compound & symmetry & method & cohesive energy with SOC [eV per atom] \\
\hline
Pd$_{2}$Zn$_{3}$Zr$_{3}$ & P-62m, no. 189 & ML-r²SCAN & 4.13 \\
InPd$_{2}$Y$_{2}$ & Cmmm, no. 65 & ML-r²SCAN & 4.62 \\
Au$_{3}$La$_{2}$Sn$_{5}$ & R-3m, no. 166 & ML-r²SCAN & 3.97 \\
Nb2TaMnSi2 & P-4m2 & ML-r²SCAN & 6.02 \\
O$_{4}$TeTl$_{2}$ & I4$_{1}$/acd, no. 142 & ML-r²SCAN & 3.27 \\
BiMg$_{2}$PdS$_{6}$ & P-1, no. 2 & ML-r²SCAN & 3.41 \\
AlPtRhTi & I-4m2, no. 119 & ML-r²SCAN & 5.74 \\
Sr2BiGaTe5 & Cmc21 & ML-r²SCAN+rVV10 & 3.27 \\
Ir$_{4}$Sb$_{3}$Ta$_{4}$TiV$_{4}$ & R-3m, no. 166 & ML-r²SCAN & 5.96 \\
Mn2NiAl & F-43m & ML-r²SCAN & 3.95 \\
AuIr$_{2}$V$_{3}$ & P4/mmm, no. 123 & ML-r²SCAN & 5.46 \\
Br$_{12}$Fr$_{4}$Lu$_{2}$NaRb & R3, no. 146 & ML-r²SCAN+rVV10 & 3.51 \\
Al2Te2Pt & I4/m & ML-r²SCAN & 3.81 \\
ordered Si$_{0.75}$Ge$_{0.25}$S & Pm, no. 6 & ML-r²SCAN+rVV10 & 4.21 \\
O$_{5}$RuSr$_{3}$ & Immm, no. 71 & ML-r²SCAN & 5.32 \\
Cl$_{3}$Mn$_{9}$N$_{2}$ & P-3m1, no. 164 & ML-r²SCAN+rVV10 & 3.77 \\
Ga$_{2}$NiSr$_{2}$ & C2/m, no. 12 & ML-r²SCAN & 3.12 \\
C$_{3}$Ga$_{3}$Sc$_{4}$W$_{2}$ & C2/c, no. 15 & ML-r²SCAN & 5.82 \\
Y2TePt4Ge3 & P-1 & ML-r²SCAN & 5.12 \\
Ir$_{4}$NbZn$_{2}$Zr & P4/mmm, no. 123 & ML-r²SCAN & 5.68 \\
Mg$_{3}$Pt$_{12}$Te & P4/mmm, no. 123 & ML-r²SCAN & 4.77 \\
Ag$_{2}$Bi$_{3}$La$_{4}$Mg$_{3}$Pd$_{8}$ & C2/c, no. 15 & ML-r²SCAN+rVV10 & 4.16 \\
CoO$_{14}$S$_{2}$Te$_{2}$Y$_{2}$ & P-1, no. 2 & ML-r²SCAN & 5.06 \\
Hf$_{2}$SnTe$_{4}$ & Imm2, no. 44 & ML-r²SCAN+rVV10 & 4.25 \\